| Crystal | Functional | Remark | Ideal work of separation (W$_{sep}$) [J m-2] |
|---|---|---|---|
| Ga(010) on BeO(10−10) (wurtzite structure) | ML-r2SCAN+rVV10 | this method failed a lab check | 0.38 |
| MnP-type NiSi(210) with a CoAl(110) overlayer | ML-r2SCAN+rVV10 | this method failed a lab check | 3.28 |
| ruthenium diboride-type RuB$_2$(110) with an Au(111) overlayer | ML-r2SCAN+rVV10 | this method failed a lab check | 2.66 |
| rock salt-type KCl(001) with a Fe(110) overlayer | ML-r2SCAN+rVV10 | this method failed a lab check | 0.45 |
| scheelite-type BaWO$_4$(101) with a Fe(110) overlayer | ML-r2SCAN+rVV10 | this method failed a lab check | 0.66 |
| Zr(0001) on ZrO2(100) (polar orthorhombic hafnia structure) | ML-r2SCAN+rVV10 | this method failed a lab check | 2.70 |
| Ni(111) on NiSi(011) (MnP structure) | ML-r2SCAN+rVV10 | this method failed a lab check | 3.81 |
| Rh(111) on Al2O3(01−12) (corundum structure) | ML-r2SCAN+rVV10 | this method failed a lab check | 1.54 |
| SiO$_2$(100) (rutile type) with an AgMg(110) overlayer | ML-r2SCAN+rVV10 | this method failed a lab check | 0.35 |
| Re(0001) on Si-ended Mo3Si(110) (A15 structure) | ML-r2SCAN+rVV10 | this method failed a lab check | 4.43 |
| tugarinovite-type MoO$_2$(100) with a V(110) overlayer | ML-r2SCAN+rVV10 | this method failed a lab check | 3.75 |
| Li(110) on ZnTiO3(0001) (ilmenite structure) | ML-r2SCAN+rVV10 | this method failed a lab check | 2.16 |